Learned estimates of DFT results for materials that may not exist (not calculations)

Mg2MoNb2O8 [P-1] was studied in ML-r²SCAN + SOC, where its spin-splitting energy ΔE (VB) equals 0.00 meV.

Ti2Fe2Rh [P4/mbm] was studied in ML-r2SCAN meta-GGA, where its density of states at the Fermi energy equals 0.637 per eV per atom.

tetragonal HfRu₃Sc₇ZnZr₂ [#81] was studied in ML-r2SCAN meta-GGA, where its imaginary part of the interband dielectric function at 1 eV equals 36.8.

Ti2MoTe4 [P21/m] was studied in ML-r2SCAN meta-GGA, where its r.m.s. Fermi speed equals 2.02 ×10⁵ m/s.